| Compound | Space group | Theory | Predicted band gap [eV] |
|---|---|---|---|
| Si10H20Bi2O3 | P1 | ML-hybrid DFT (HSE06) | 2.9 |